Formula	Symmetry	Case	Theory	Remark	Result
Mg2NiF6 (magnesium nickel fluoride)	P4_2/mnm	-	ML-HSE06	-	electronic permittivity 2.1
Li2EuGeSe2S2	C2	-	ML-r²SCAN	-	static dielectric constant 10
Pm-Nb compound Pm2Nb	P4/mmm	-	ML-r2SCAN, quasi-harmonic to first order	-	mean linear thermal expansion at 300 K by r2SCAN 9 10⁻⁶/K
a-Al0.93Si0.07O0.291N0.829	-	-	ML-r²SCAN	a learned potential made the glass	static dielectric constant 10
GaAs (gallium arsenide)	F-43m	Mg-on-Ga substitution (Mg_Ga)	ML-HSE06	further charges may be stable	transition level above valence band (0/-1) 0.0 eV
largely disordered Al3Ca on amorphous Al2O3 with 7 O/nm² between them	-	-	ML-r²SCAN	a learned potential made the glass; this method failed a lab check	effective work function 3.2 eV
cubic CoSi(110)/cubic ZrN(100)	-	-	ML-r2SCAN+rVV10	this method failed a lab check	work of separation 2.3 J/m²
CuNiO3 (copper nickel oxide)	C2/m	(110) surface	ML-PBEsol	-	surface energy 0.9 J/m²
interface of In0.75Al0.25As0.75P0.25 with Al0.6875Ga0.3125As0.5Sb0.5, pseudomorphic on AlAs0.3125Sb0.6875(001)	-	-	ML-HSE06 with spin–orbit coupling	this method failed a lab check	hole barrier from the first layer into the second -0.3 eV
BaCaWO6 (barium calcium tungsten oxide)	P312	-	ML-r²SCAN	-	hole mass 4 m_e
K2Na4PI3	P-3m1	-	ML-HSE06	-	predicted band gap 2.0 eV
orthorhombic YF3(010)/orthorhombic Sc2Se3(001)	-	-	ML-r2SCAN+rVV10	this method failed a lab check	work of separation 0.6 J/m²
amorphous Sc36La30Ta23Al11 oxide	-	-	an ML model of a learned potential	-	density 5.7 g/cm³
CsAu2F7	C2/c	F vacancy	ML-HSE06	further charges may be stable	transition level above valence band (+1/0) 1.8 eV
a-Te0.75Al0.25O0.977N0.599	-	-	ML-r²SCAN	a learned potential made the glass	formation energy -1.3 eV/atom
KTa3O8	Cmmm	-	ML-HSE06	-	predicted band gap 4.1 eV